Estimated by a model fitted to DFT

Task: estimate the estimated DFT-HSE06 result for a Li atom occupying a Ge lattice site complexed with a S atom occupying an O lattice site in argutite (germanium oxide).
Answer: binding energy of the complex (Li_Ge[+1] + S_O[+4] → (Li_Ge–S_O)[+5], > 0 is attractive) 6.26 eV

Task: estimate the ML-estimated DFT-HSE06 result for a C atom occupying an O lattice site complexed with a F atom occupying an O lattice site in magnesia (Fm-3m) (remark: shallow levels aren't counted).
Answer: (+1/0) donor level above the valence band 2.98 eV